Approximate values from a learned model for possibly hypothetical materials (not first-principles results)

We ran ML-r2SCAN shifted to the HSE06 gap on trigonal sodium hexafluorotitanate [P$\bar{3}$1m] and found that its direct absorption onset at α = 1 μm⁻¹ is 7.4 eV.
When orthorhombic Zr$_{2}$CuLaN$_{4}$ [Cmcm] (absolute temperature 300 K) is calculated with ML-r2SCAN, the phonon frequency below which 90% of the heat is carried is 253 1/cm.